Task: estimate the ML-r2SCAN+U result for ScFe6O2F13 (P4/nmm, no. 129).
Answer: conduction-band effective mass 24.4 mₑ

Q: What does ML-DFT-r2SCAN give for Bi2MgPtO6 (P21/c, no. 14)?
A: The ε_inf is 6.67.